Neural-network predictions (not simulated directly).

Q: What does ML-r²SCAN+rVV10 give for cubic ordered Hg0.25Mg0.75Te [P-43m]?
A: The first-order pressure coefficient of the electronic gap is 72 meV/GPa.

Task: estimate the ML-r²SCAN+rVV10 result for Mg3HgSe4 [Pmn21] (at 300 K).
Answer: thermal diffusivity due to phonons 1.57 mm²/s